{"formula": "double perovskite Sr₂AlNbO₆", "xc": "ML-r2SCAN+rVV10", "m_e* [mₑ]": 1.15}